Estimates from a network trained on simulations for known or invented materials (not first-principles results):

ML-DFT (r2SCAN) run on tetragonal Ag6Zn5Al [P4_3] finished: bare plasma frequency ω_pl = 8.03 eV
ML-DFT (r2SCAN) run on monoclinic Hf5UN6 [C2/m] finished: bare plasma frequency ω_pl = 4.07 eV
ML-DFT (r2SCAN) run on hexagonal MgAu6Zn6 [P6/mmm] finished: bare plasma frequency ω_pl = 6.10 eV
ML-DFT (r2SCAN) run on rhombohedral In2Pd3PtAu [R3c] finished: bare plasma frequency ω_pl = 5.74 eV
ML-DFT (r2SCAN) run on rhombohedral Y4MgRh2Zr [R3m] finished: bare plasma frequency ω_pl = 2.59 eV
ML-DFT (r2SCAN) run on monoclinic Sc4Os2In5 [P2/m] finished: bare plasma frequency ω_pl = 3.80 eV
ML-DFT (r2SCAN) run on tetragonal Y3NbAl6In2Co6 [P4/mmm] finished: bare plasma frequency ω_pl = 2.55 eV
ML-DFT (r2SCAN) run on tetragonal Sc20As5Pd6S9 [I4/mmm] finished: bare plasma frequency ω_pl = 2.36 eV
ML-DFT (r2SCAN) run on tetragonal LaMgMnSc2 [I-4m2] finished: bare plasma frequency ω_pl = 2.19 eV
ML-DFT (r2SCAN) run on La2AlZn9Pd2 [Pm] finished: bare plasma frequency ω_pl = 3.67 eV
ML-DFT (r2SCAN) run on cubic LiScPd2 [Fm-3m] finished: bare plasma frequency ω_pl = 5.64 eV
ML-DFT (r2SCAN) run on orthorhombic CaY3Al2 [Pmma] finished: bare plasma frequency ω_pl = 1.87 eV